These calculated values have been blurred a little, so none is exact

* bulk 2H-MoS2, vacant Mo site as a nearest neighbour of H at an interstitial site: approximate HSE06 binding energy (positive if they attract) (Fermi level at mid-gap) 1.75 eV
* monoclinic ZrO2, Sr_Zr-H_i pair: approximate HSE06 (remark: the host may rearrange around Sr_Zr–H_i(+2); a lower state of Sr_Zr–H_i(+2) may be missing; the host may rearrange around Sr_Zr(0)) fixed-charge binding energy for Sr_Zr(0) + H_i(+1) + h⁺ → Sr_Zr–H_i(+2) 0.39 eV
* w-AlN, C on N's site next to C on N's site: approximate HSE06 (remark: C_N–C_N(+3) may not be converged) association energy for C_N(+1) + C_N(+1) + h⁺ → C_N–C_N(+3) 2.96 eV
* InGaZnO4 (space group P2/m), F-on-O substitution adjacent to the F-on-O substitution, an ordered alloy: approximate HSE06 charge-neutral pair binding energy -0.46 eV
* SiGe, ordered as zinc blende (the real alloy is random), nearest-neighbor pair of Sb at a Si site and P at a Si site: approximate HSE06 (remark: P_Si(+1) can rearrange into a lower defect) binding energy of the pair in charge state +1 -0.02 eV
* bixbyite Y2O3, Si substituting for Y beside Si on the Y site: approximate HSE06 (remark: the host may rearrange around Si_Y–Si_Y(-2)) binding energy (positive if they attract) (Si_Y(-1) + Si_Y(-1) → Si_Y–Si_Y(-2)) 0.7 eV
* monoclinic Ga2O3, S on the O sublattice immediately neighbouring substitutional Ge on the Ga site: approximate HSE06 (remark: Ge_Ga–S_O(+5) may not be converged; the host may rearrange around Ge_Ga–S_O(+5); S_O(+4) may not be converged; the host may rearrange around S_O(+4)) pair binding energy at total charge +5 -1.77 eV
* α-quartz SiO2, complex of Mg at a Si site and a V_O vacancy: approximate HSE06 (remark: the host may rearrange around Mg_Si–v_O(+2); a lower state of Mg_Si–v_O(+2) may be missing; Mg_Si–v_O(+2) may not be converged; the host may rearrange around Mg_Si(+1); a lower state of Mg_Si(+1) may be missing) binding energy at E_F = the valence band's top 1.6 eV